# Output of a DFT surrogate (not calculations)

ML-r²SCAN with HSE06 band edges gives F on O's site in Si5O(PO4)6 in R-3 (in the growth that favours it most) (remark: further charges may be stable) a formation energy with the Fermi level at midgap of 1.3 eV.
ML-r²SCAN+rVV10 predicts that monolayer ZrSe3 on Au(110) has an unrelaxed work of separation W_sep of 1.1 J m-2.
ML-r²SCAN+rVV10 with HSE06 band edges gives the ScAl3C3(0001)/trigonal Si3N4(10-10) heterojunction a valence-band edge of the film above that of the substrate of 2.4 eV.
ML-r2SCAN meta-GGA gives Re12O32S in P-62m a B0 of 187 GPa.
ML-r2SCAN meta-GGA predicts that Ba4MgF10 in Fmmm has a predicted energy band gap of 7.1 eV.
ML-r2SCAN meta-GGA gives Ti3AlC2 on InAlAs2(001) an interface energy of -0.5 J m-2.
ML-r²SCAN+D3 gives amorphous GeSeS (atomic ratio Ge:Se:S = 18:72:10) (remark: a learned potential made the glass) a ΔE_form of -0.1 eV/atom.
ML-r2SCAN meta-GGA predicts that BiOS in I4/mmm has an ε_inf of 9.
ML-r2SCAN meta-GGA gives H12C10S3O3F6 in P31m an ε_inf of 2.4.
ML-r2SCAN meta-GGA gives a (102)-oriented surface of La2CaO2 in I4/mmm a surface energy γ of 0.6 J m-2.
ML-r2SCAN meta-GGA gives CrSi2P4 in Cm (at 300 K) an isotopically pure κph of 40 W/(m·K).
ML-r²SCAN+rVV10 predicts that the PaAs2(001)/BAs(110) interface (remark: this method failed a lab check) has an ideal work of separation of 1.1 J m-2.
ML-r²SCAN+rVV10 gives K2ScAu4 in R-3m a predicted energy band gap of 0.0 eV.
ML-r2SCAN meta-GGA predicts that a (11-23)-oriented surface of ZnInMnIrTi4 in R3m has a surface energy γ of 1.9 J m-2.
ML-r2SCAN meta-GGA gives CdMgSeS in R3m (absolute temperature 300 K) an isotopically pure κph of 10 W/(m·K).
ML-r2SCAN meta-GGA gives a (111)-oriented surface of OsTh3O8 in Pm-3m a surface energy γ of 1.1 J m-2.
an ML model of a learned potential predicts that amorphous Y–Al–Si–O (17.2 at.% Y, 11.8 at.% Al, 9.2 at.% Si and 61.8 at.% O) has a density ρ of 3.9 g/cm³.
ML-r²SCAN+rVV10 with HSE06 band edges predicts that the MgAu(110)/AlAsO4(0001) interface (remark: this method failed a lab check) has a φBn of 0.7 eV.
ML-r²SCAN+rVV10 gives AlZn7OF15 in Pmm2 an electron band mass of 0.5 m₀.
ML-HSE06 hybrid DFT gives SnMgRb2Se4 in I-42m an ε_inf of 4.6.
ML-r²SCAN+rVV10 predicts that a (100)-oriented surface of Hf4Ba5S13 in I4/mmm (from the bulk band edges) has a valence band maximum below the vacuum level of 5.0 eV.
ML-r2SCAN meta-GGA predicts that dicalcium hexaborate in P2_1/c (absolute temperature 300 K) has an isotopically pure κph of 4 W/(m·K).
ML-r²SCAN with HSE06's shift predicts that amorphous Al–Ta–Mg–O–N (38.2 at.% Al, 4 at.% Ta, 2.2 at.% Mg, 27.8 at.% O and 27.8 at.% N) (remark: a learned potential made the glass; this method failed a lab check) has a predicted Tauc gap of 4.0 eV.
ML-r²SCAN+rVV10 with HSE06 band edges predicts that Br on Te's site in AgCuAl2Te4 in I-42m (in the growth that favours it most) (remark: further charges may be stable) has a formation energy with the Fermi level at midgap of 1.4 eV.
ML-r²SCAN+rVV10 predicts that the Nb3Si(100)/MoP2(010) interface (remark: this method failed a lab check) has an ideal work of separation of 3.4 J m-2.
ML-r2SCAN meta-GGA gives a neutral Ag vacancy in Ag4SO5 in C2/c (Ag-rich) an energy of formation of 0.6 eV.
ML-r²SCAN+rVV10 predicts that amorphous Sc25As21Se54 (remark: a learned potential made the glass) has an E-modulus of 34 GPa.
ML-r²SCAN+rVV10 gives ZrCu glass (atomic ratio Zr:Cu = 78:22, mass density 1.759 g cm⁻³) (remark: a learned potential made the glass) a per-atom formation energy of 0.1 eV/atom.
ML-r²SCAN+U+rVV10 gives CoLiF4 in P2_1/c a B0 of 68 GPa.
ML-r2SCAN meta-GGA predicts that Mg4W2Al3C3 in R3m has an E_f of -0.1 eV/atom.
ML-r²SCAN+rVV10 predicts that the (010) surface of Al3IrS6 in Cc has a surface energy γ of 0.9 J m-2.
ML-r²SCAN with HSE06 band edges gives ZrB2 on AlSb(001) (remark: this method failed a lab check) a φBn of 0.9 eV.